Estimates for ideal, clean interfaces

{"compound": "cubic LaZn(110)/cubic Ba₃SnO(100) interface", "method": "ML-estimated r2SCAN+rVV10", "work per unit area to separate the interface into two free surfaces [J m-2]": 1.4}
{"compound": "delafossite PtCoO₂(0001)/tetragonal LaOBr(001) interface", "method": "ML-estimated r2SCAN+rVV10", "remark": "this method failed a lab check: work of separation", "work per unit area to separate the interface into two free surfaces [J m-2]": 1.15}